crystal, symmetry, theory, result
zinc indium selenide, No. 9, ML-r²SCAN+rVV10, hole mass 0.69 m_e
ScAlN2(010) [wurtzite (10-10)] deposited on Ba2ZnSb2(010), -, ML-r²SCAN+rVV10 with HSE06 band edges, valence offset (film less substrate) -1.84 eV
MgAl2SiN4, No. 62, ML-HSE06, estimated band gap 5.29 eV
Tb2Te5Se3O20, No. 6, ML-r2SCAN, mean lattice thermal conductivity with one isotope of each element at 300 K by the Boltzmann equation in r2SCAN 1.09 W/(m K)